Crystal & Symmetry & Case & Method & Formation enthalpy [eV] \\
\hline
BaSiO$_3$ (barium metasilicate) & P-1 & neutral vacant barium site ($\mathrm{Va_{Ba}}$), Ba-rich & ML-DFT (r2SCAN) & 10.58 \\